Learned estimates of DFT results (not first-principles results)

| Compound | Theory | γ_int [J m-2] |
|---|---|---|
| PtSi/BP(001) | ML-r2SCAN meta-GGA | 0.9 |
| NiSb on CdSe(10-10) | ML-r2SCAN meta-GGA | 0.8 |
| Dy/In₂AsP(110) | ML-r2SCAN meta-GGA | -3.8 |
| PdGa₅/AlAs(001) | ML-r2SCAN meta-GGA | 0.5 |
| ErAu on Si(111) | ML-r2SCAN meta-GGA | 0.4 |
| ZrPd₃/Ga₂AsSb(001) | ML-r2SCAN meta-GGA | 0.9 |
| ZrOs/CdZnTe₂(001) | ML-r2SCAN meta-GGA | 0.6 |
| Mo₃Ga/6H-SiC(0001) | ML-r2SCAN meta-GGA | 2.2 |
| Ti₄P₃/InGaAs₂(001) | ML-r2SCAN meta-GGA | 0.7 |
| Pd3Sn on ZnO(0001) | ML-r2SCAN meta-GGA | 1.2 |
| YRh₅/6H-SiC(0001) | ML-r2SCAN meta-GGA | -0.4 |
| ScZn₁₂/F-terminated diamond(001) | ML-r2SCAN meta-GGA | -2.9 |
| MoB/InAlP₂(001) | ML-r2SCAN meta-GGA | 1.6 |
| ScNiGa₂/CdSe(101̄0) | ML-r2SCAN meta-GGA | -0.2 |
| Mg₂Au/InGaP₂(001) | ML-r2SCAN meta-GGA | 0.3 |
| SnP₃/InGaAs₂(110) | ML-r2SCAN meta-GGA | 0.6 |
| Nb₃Ga/Ge(001) | ML-r2SCAN meta-GGA | 0.5 |
| CaBi2 on Si(110) | ML-r2SCAN meta-GGA | 0.5 |
| Hf₂Au/BAs(110) | ML-r2SCAN meta-GGA | 0.4 |
| Li/4H-SiC(0001̄) | ML-r2SCAN meta-GGA | 1.1 |
| VPt₃/InAlAs₂(001) | ML-r2SCAN meta-GGA | 0.4 |
| Sc₃RuC₄/GaAs(110) | ML-r2SCAN meta-GGA | -0.2 |
| Pd₂Si/SiGe(001) | ML-r2SCAN meta-GGA | 1.0 |
| PdAs₂/Ge(110) | ML-r2SCAN meta-GGA | 0.8 |
| Ni₄B₃/diamond(110) | ML-r2SCAN meta-GGA | 4.0 |
| Re/Si(001), with In segregated at the interface | ML-r2SCAN meta-GGA | 1.2 |
| CoGa/InGaAs₂(001) | ML-r2SCAN meta-GGA | 0.9 |
| Nb₃Pt/AlGaN₂(0001̄) | ML-r2SCAN meta-GGA | 0.8 |
| Ag₃In/CdZnTe₂(001) | ML-r2SCAN meta-GGA | 0.5 |
| Sc₅Si₃/CdSe(0001) | ML-r2SCAN meta-GGA | -1.2 |
| Er₅Si₃/Si(110) | ML-r2SCAN meta-GGA | 0.6 |
| Au₅Sn/Ga₂AsSb(110) | ML-r2SCAN meta-GGA | 0.2 |